Estimated by a model fitted to DFT

ML-estimated r2SCAN gives vacancy-assisted Br on Ta sites (with V_Ta) in TaN (WC-type) a long-range migration barrier of 3.59 eV.

estimated HSE06 gives O on As's site next to Se on As's site in zinc-blende GaAs (F-43m) a binding energy evaluated at mid-gap of 0.12 eV.

ML-estimated HSE06 predicts that Fe at a site normally held by Al as a nearest neighbour of the C_i defect in alpha-Al2O3 has a binding energy (positive if they attract) (Fermi level at mid-gap) of 1.38 eV.

ML-HSE06 gives the Cu interstitial directly beside Zn occupying one Ge site in diamond-cubic Ge (Fd-3m) a complex binding energy for total charge -1 of 0.77 eV.

ML-HSE06 predicts that the first-neighbour pair formed by the Lu-on-Hf substitution and a single Sn atom replacing Hf in polar orthorhombic HfO2 (remark: shallow levels aren't counted) has a transition level for -1/-3 relative to the VBM of 4.79 eV.

surrogate HSE06 gives a complex of substitutional aluminum on the silicon sublattice and a vacant silicon site in diamond cubic Si (Fd-3m) (remark: shallow levels aren't counted) a ε(+1/0) referenced to the valence band edge of 0.21 eV.

estimated HSE06 gives the V_Si-Be_i complex in alpha-quartz SiO2 (P3221) a complex binding energy with E_F at mid-gap of 5.06 eV.

ML-predicted HSE06 predicts that a complex of a vacancy on the zirconium site and a copper atom at an interstitial site in monoclinic ZrO2 (P21/c) has an association energy for v_Zr(-1) + Cu_i(+2) → v_Zr–Cu_i(+1) of 2.57 eV.

ML-HSE06 gives the Cd_Hf substitutional defect and interstitial N on neighbouring sites in HfZrO4 (Pc) (an ordered alloy) a binding energy in the neutral charge state of 3.76 eV.

ML-estimated HSE06 predicts that one Si atom in place of a host Al atom paired with substitutional Cl on the N site at nearest-neighbour distance in wurtzite AlN (P63mc) has a binding energy for E_F pinned at the conduction band's bottom of 1.58 eV.

estimated r2SCAN predicts that the +4 state of diffusing Hf interstitials in zinc-blende ZnS has a hopping barrier for long-range diffusion of 1.84 eV.

ML-predicted HSE06 gives Cl at a site normally held by C with substitutional Au on the Si site as its nearest neighbour in 4H-SiC a binding energy when E_F lies at mid-gap of 3.61 eV.

ML-predicted HSE06 predicts that a complex of one Sc atom in place of a host Zn atom and the Ca-on-In substitution at nearest-neighbour separation in crystalline InGaZnO4, with Ga and Zn ordered in rows has a binding energy of the pair in charge state +1 of 0.09 eV.

ML-HSE06 predicts that the first-neighbour pair formed by an interstitial Cl atom and the Be-on-Mg substitution in MgO (Fm-3m) has a binding energy (positive if they attract) (Be_Mg(0) + Cl_i(0) → Be_Mg–Cl_i(0)) of 1.27 eV.

ML-HSE06 predicts that one Sc atom in place of a host B atom next to the Se_N substitutional defect in c-BN has an association energy for Sc_B(0) + Se_N(-1) → Sc_B–Se_N(-1) of 0.65 eV.

surrogate HSE06 predicts that the Mn_Ca-Na_i complex in α-CaF2 (remark: shallow levels aren't counted) has a depth of the 0/-1 level below the CBM of 0.8 eV.

estimated HSE06 predicts that Sc at a Ga site next to a Na interstitial in wurtzite GaN has a binding energy when E_F lies at mid-gap of 0.11 eV.

ML-estimated HSE06 predicts that the nearest-neighbour pair of the Hf_Ti substitutional defect and Mg occupying one Ti site in rutile TiO2 (remark: shallow levels aren't counted) has a ε(0/-2) referenced to the valence band edge of 0.45 eV.

ML-estimated HSE06 predicts that the interstitial Si atom [0] in GaP (F-43m) (zinc-blende) has a migration enthalpy of 0.82 eV.

ML-predicted HSE06 gives the nearest-neighbour configuration of In at a site normally held by Si and one Zn atom in place of a host Si atom in orthorhombic Si2N2O a binding energy with pair and constituents neutral of 0.68 eV.

surrogate HSE06 gives a nearest-neighbor pair of an extra, interstitial F atom and Mg in place of one Ga atom in beta-Ga2O3 a binding energy (positive if they attract) (Mg_Ga(-1) + F_i(-1) → Mg_Ga–F_i(-2)) of -0.02 eV.

surrogate HSE06 gives an interstitial vanadium atom paired with a silicon-for-oxygen substitution in A-type lanthanum oxide a binding energy (positive if they attract) (Si_O(-2) + vanadium_i(-1) → Si_O–vanadium_i(-3)) of 0.78 eV.

ML-HSE06 gives the Mg-on-Si substitution and substitutional Al on the Hf site side by side in hafnon, HfSiO4 a binding energy (positive if they attract) (Fermi level at the valence band's top) of 0.93 eV.

ML-predicted HSE06 gives an extra, interstitial F atom paired with a H interstitial in cubic diamond (C) (remark: shallow levels aren't counted) a position of the -1/-2 level above the VBM of 5.04 eV.

ML-estimated HSE06 predicts that Mg occupying one B site directly beside the B-on-As substitution in zinc-blende BAs (remark: shallow levels aren't counted) has a location of ε(0/-1) above the valence band edge of 0.33 eV.

ML-predicted HSE06 gives Ti_int in the +1 charge state in CdTe (F-43m) (zinc-blende) a diffusion barrier of 1.11 eV.

ML-estimated HSE06 gives Li on the Mo sublattice adjacent to the Mo monovacancy in bulk 2H-MoS2 (remark: shallow levels aren't counted) a thermodynamic charge transition level (-1/-2) from the valence band of 0.66 eV.

ML-HSE06 predicts that Mg on Al's site next to interstitial Cu in rhombohedral LaAlO3 (R-3c) has a binding energy (positive if they attract) (Mg_Al(-1) + Cu_i(+3) → Mg_Al–Cu_i(+2)) of 0.77 eV.

ML-HSE06 gives the 1NN complex of Re occupying one Sc site with the Zr-on-Sc substitution in cubic Sc2O3 (Ia-3) (remark: shallow levels aren't counted) a transition level for +2/+1 relative to the VBM of 3.91 eV.

ML-predicted HSE06 gives a complex of a single Be atom replacing Y and a single O vacancy at nearest-neighbour separation in cubic Y2O3 (Ia-3) a binding energy (positive if they attract) (Be_Y(0) + v_O(+2) → Be_Y–v_O(+2)) of 1.38 eV.

ML-HSE06 gives the C_i-H_i complex in bixbyite In2O3 a pair binding energy (C_i(0) + H_i(+1) → C_i–H_i(+1)) of 0.94 eV.

ML-HSE06 predicts that a La_Ga substitution beside Ag substituting for Ga in cubic GaSb has a binding energy evaluated at the valence band's top of 0.15 eV.